Surrogate-model predictions for materials that may not exist (not first-principles results).

[ML-r²SCAN] RbK₂Cu₂F₇ (Cm): volume magnetization μ0M = 0.01 T
[ML-r2SCAN shifted to the HSE06 gap] wurtzite-derived Mg₂PN₃: refractive index at 589 nm for light polarized along c = 2.0
[ML-r2SCAN+rVV10] AgCuZnTlTe₄ (I4̄), at 300 K: wave-like tunneling share of κL in percent = 4
[ML-r2SCAN+U] Ca₄MnO₅ (I4/m): hole effective mass in the ab plane = 14 m₀